Surrogate-model predictions

cubic C in Fd-3m, #227, pair made of a substitutional Zn atom and a substitutional Be atom; ML-predicted HSE06; binding energy for Be_C′ + Zn_C′ -> (Be_C–Zn_C)′′ (positive = bound) 2.5 eV